- Zr6AlC4 (Cmcm): ML-r2SCAN meta-GGA transverse sound speed 4.44 km/s